## Pd4Ba4Ge19 (No. 217)
ML-r²SCAN results
B0: 72 GPa

## CuBeO2 (No. 65)
ML-r2SCAN+U+rVV10 results
B0: 179 GPa